1. TiN(100)/1L GaTe contact: ML-r2SCAN+rVV10 unrelaxed interfacial cleavage energy 0.53 J m-2
2. Ru(11-20)/1L InSe contact: ML-r2SCAN+rVV10 unrelaxed interfacial cleavage energy 4.27 J m-2
3. monolayer antimonene on IrO2(110): ML-r2SCAN+rVV10 unrelaxed interfacial cleavage energy 2.43 J m-2
4. monolayer Bi2Te3 on Ta2Se: ML-r2SCAN+rVV10 unrelaxed interfacial cleavage energy 0.30 J m-2
5. VTe2/1L arsenene contact: ML-r2SCAN+rVV10 unrelaxed interfacial cleavage energy 0.26 J m-2
6. Ru(0001)/1L α-In2Se3 (tetrahedral In down) contact: ML-r2SCAN+rVV10 unrelaxed interfacial cleavage energy 2.20 J m-2
7. Cu(110)/1L α-In2Se3 (octahedral In down) contact: ML-r2SCAN+rVV10 unrelaxed interfacial cleavage energy 1.42 J m-2
8. WSi2(110)/1L GeS contact: ML-r2SCAN+rVV10 unrelaxed interfacial cleavage energy 1.59 J m-2